BTe (space group P6₃/mmc, no. 194); ML-HSE06; birefringence: 0.768
Al₂BiP (space group I-42d, no. 122); ML-r2SCAN and r2SCAN+rVV10; birefringence: 0.015
Cs₂TaSBr₅ (space group I4mm, no. 107); ML-HSE06; birefringence: 0.098
Na₄NiRe₂O₁₂ (space group P-3, no. 147); ML-HSE06; birefringence: 0.036
LiCaVO4 (space group Cmcm); ML-r²SCAN; birefringence: 0.051
Ba9Ra3Tc4O24 (space group P1); ML-r2SCAN0, of the electrons alone, at long wavelengths; birefringence: 0.117
ScPSi₂O₈ (space group I-4m2, no. 119); ML-HSE06; birefringence: 0.057
Zn₂P₂O₇ (space group C2/m, no. 12); ML-HSE06; birefringence: 0.032
Li₂SnO₃ (space group P-4, no. 81); ML-r²SCAN; birefringence: 0.034
SrCa₇Te₂SO₅ (space group P-4, no. 81); ML-r2SCAN and r2SCAN+rVV10; birefringence: 0.062
KTl2Se6O9F14 (space group P-1); ML-r2SCAN and r2SCAN+rVV10; birefringence: 0.108
BaLaAgTeS₂ (space group Cmcm, no. 63); ML-r2SCAN and r2SCAN+rVV10; birefringence: 0.192